Neural-network predictions.

- cubic UCoSr2O6 in Fm-3m: ML-r2SCAN+U electron band mass 12.5 m₀